- Ba3Ta2O7 (space group I4/mmm), (112) surface: ML-r2SCAN electron work function 2.26 eV
- PtSi (space group Pm-3m), (111) surface: ML-r2SCAN electron work function 4.81 eV
- tetragonal LaCr$_{2}$B$_{2}$ (lanthanum chromium boride) (space group No. 139), (001) surface: ML-r2SCAN electron work function 2.24 eV
- monoclinic Y$_{3}$Ni$_{4}$In$_{2}$ intermetallic (space group No. 12), (001) surface: ML-r2SCAN electron work function 3.34 eV
- BaSrPt (space group F-43m), (110) surface: ML-r2SCAN electron work function 2.34 eV
- orthorhombic BaSrZrOs$_{3}$PtAl$_{2}$(001) (space group No. 59): ML-r2SCAN electron work function 2.19 eV
- orthorhombic Ni$_{4}$Mo$_{3}$Tc intermetallic (space group No. 47), (001) surface: ML-r2SCAN electron work function 4.86 eV
- rhombohedral Hf$_{2}$Pb$_{2}$B (hafnium lead boride) (space group No. 166), (0001) surface: ML-r2SCAN electron work function 4.50 eV
- monoclinic Ge$_{4}$C$_{2}$O(101) (space group No. 12): ML-r2SCAN electron work function 4.88 eV
- monoclinic Ca$_{8}$Al$_{7}$Zn$_{4}$Ge$_{4}$Ru(010) (space group No. 8): ML-r2SCAN electron work function 3.61 eV
- rhombohedral SrSn$_{2}$As$_{2}$ (strontium tin arsenide) (space group No. 166), (01$\bar{1}$2) surface: ML-r2SCAN electron work function 3.40 eV
- orthorhombic Mn$_{5}$W$_{2}$C$_{7}$ (manganese tungsten carbide) (space group No. 65), (041) surface: ML-r2SCAN+rVV10 electron work function 4.55 eV
- cubic TiCo$_{3}$Ni$_{28}$ intermetallic (space group No. 221), (100) surface: ML-r2SCAN electron work function 4.69 eV
- cubic MnGe (manganese germanide) (space group No. 198), (210) surface: ML-r2SCAN electron work function 4.36 eV
- tetragonal Ga$_{2}$Zr$_{3}$Si$_{4}$ (gallium zirconium silicide) (space group No. 92), (110) surface: ML-r2SCAN electron work function 4.19 eV
- Ag4AlGe2Ga (space group C2/m), (10-1) surface: ML-r2SCAN electron work function 4.39 eV